Estimates for ideal, clean interfaces

| Formula | Functional | Remark | Work of separation [J/m²] |
|---|---|---|---|
| tetragonal Ga₂AsP(100) [zincblende (110)]/cubic Cu₃NbSe₄(100) stack | surrogate r2SCAN+rVV10 | - | 0.6 |
| cubic Co₂MnAl(111)/cubic PaN(100) stack | surrogate r2SCAN+rVV10 | - | 3.6 |
| Pm-3m LaPb3(100) on F-43m CuCl(110) | surrogate r2SCAN+rVV10 | this method failed a lab check: work of separation | 0.9 |
| hexagonal ZrNi₃(0001)/cubic Ir(111) stack | surrogate r2SCAN+rVV10 | - | 5.6 |
| hexagonal Zr(0001)/cubic V₃Si(100) stack | surrogate r2SCAN+rVV10 | - | 4.1 |
| Pm-3m HoTl(110) on P21/c TaON(100) | surrogate r2SCAN+rVV10 | this method failed a lab check: work of separation | 1.9 |
| Ni(001)/Pd₂Si(112̄1) (Fe2P structure) | surrogate r2SCAN+rVV10 | this method has passed no lab check, and failed one on pairs that react | 4 |
| hexagonal LaGa₂(0001)/tetragonal Th₂N₂Te(102) stack | surrogate r2SCAN+rVV10 | this method failed a lab check: work of separation | 1.3 |
| cubic ScPt₃(100)/monoclinic LaTaO₄(001) stack | surrogate r2SCAN+rVV10 | this method failed a lab check: work of separation | 1.4 |
| tetragonal PbF₄(001)/orthorhombic CdUO₄(010) stack | surrogate r2SCAN+rVV10 | - | 0.5 |
| Pt(111)/BaWO₄(101) (scheelite structure) | surrogate r2SCAN+rVV10 | this method failed a lab check: a work of adhesion's change between two substrates | 0.6 |
| Ca(111) on VSi2(0001) (C40 structure) | surrogate r2SCAN+rVV10 | this method has passed no lab check, and failed one on pairs that react | 1.9 |
| cubic TiRu(111)/tetragonal Cr₅B₃(112) stack | surrogate r2SCAN+rVV10 | - | 4.7 |
| P4/mmm MnGa(001) on P63/mmc WS2(0001) | surrogate r2SCAN+rVV10 | this method failed a lab check: work of separation | 1.2 |
| orthorhombic Bi₂TeO₆(010)/tetragonal CaHCl(001) stack | surrogate r2SCAN+rVV10 | - | 0.6 |
| P-421c Pd4Se(110) on Pnma Ru2Si(001) | surrogate r2SCAN+rVV10 | - | 3.8 |
| orthorhombic PtGe(001)/cubic ThRh₃(100) stack | surrogate r2SCAN+rVV10 | - | 3.9 |
| trigonal SrGeTeO₆(112̄0)/rhombohedral NdAlO₃(0001) stack | surrogate r2SCAN+rVV10 | - | 2.1 |
| cubic Pt(111)/tetragonal LaCuOS(001) stack | surrogate r2SCAN+rVV10 | this method failed a lab check: work of separation | 1.9 |
| Cmc21 Ca3Ti2O7(100) on I41/a BaWO4(112) | surrogate r2SCAN+rVV10 | - | 0.9 |
| cubic K₂Pt(110)/orthorhombic Ca₂Al₂O₅(010) stack | surrogate r2SCAN+rVV10 | - | 1.3 |
| orthorhombic HfSi₂(001)/cubic ErAs(100) stack | surrogate r2SCAN+rVV10 | - | 1.4 |
| P63/mmc MnAs(10-10) on Fd-3m HfMo2(100) | surrogate r2SCAN+rVV10 | - | 3.1 |
| tetragonal FePt(100)/rhombohedral Ni₃Se₂(101̄1) stack | surrogate r2SCAN+rVV10 | - | 2.2 |